These calculated values have been blurred a little, so none is exact

With approximate HSE06, we obtain for the H–C complex (H<sub>i</sub>–C<sub>N</sub>) in AlN (remark: C_N–H_i(+4) may not be converged) a pair binding energy for C<sub>N</sub><sup>•••</sup> + H<sub>i</sub><sup>•</sup> → (C<sub>N</sub>-H<sub>i</sub>)<sup>••••</sup> (isolated defects minus complex) of 0.86 eV.
Calculations on the vacancy–Sn complex (VSi–SnSi) in Si with approximate HSE06 (remark: the host may rearrange around v_Si(-2)) yield a pair binding energy for Sn<sub>Si</sub><sup>×</sup> + v<sub>Si</sub>′′ → (Sn<sub>Si</sub>-v<sub>Si</sub>)′′ (isolated defects minus complex) of 1.68 eV.
Calculations on the vacancy–O complex (VC–OC) in diamond (C) with approximate HSE06 yield a pair binding energy for neutral defects (isolated defects minus complex) of 5.53 eV.
With approximate HSE06, we obtain for the vacancy–Al complex (VIn–AlGa) in InGaZnO<sub>4</sub> [P2/m, #10] (ordered arrangement of the alloy atoms) (remark: the host may rearrange around Al_Ga–v_In(0); Al_Ga–v_In can rearrange into a lower defect; the host may rearrange around v_In(0)) a pair binding energy for Al<sub>Ga</sub><sup>×</sup> + v<sub>In</sub><sup>×</sup> → (Al<sub>Ga</sub>-v<sub>In</sub>)<sup>×</sup> (isolated defects minus complex) of 0.21 eV.
With approximate HSE06, we obtain for the vacancy–Cl complex (VS–ClS) in 2H-MoS<sub>2</sub> a pair binding energy for neutral defects (isolated defects minus complex) of 1.28 eV.
Calculations on Ti on Zr's site next to a vacancy of Zr in monoclinic ZrO2 [P21/c] with approximate HSE06 (remark: the host may rearrange around Ti_Zr–v_Zr(0); Ti_Zr–v_Zr can rearrange into a lower defect; the host may rearrange around v_Zr(0); v_Zr can rearrange into a lower defect) yield a pair binding energy for neutral defects (isolated defects minus complex) of 0.44 eV.
Calculations on the vacancy–O complex (VN–ON) in zinc blende BN with approximate HSE06 (remark: O_N–v_N can rearrange into a lower defect; v_N can rearrange into a lower defect) yield a pair binding energy for neutral defects (isolated defects minus complex) of 2.78 eV.
Calculations on the vacancy–Se complex (VP–SeP) in InP with approximate HSE06 (remark: the host may rearrange around Se_P–v_P(0)) yield a pair binding energy for n-type limit, E<sub>F</sub> = E<sub>c</sub> (isolated defects minus complex) of 0.41 eV.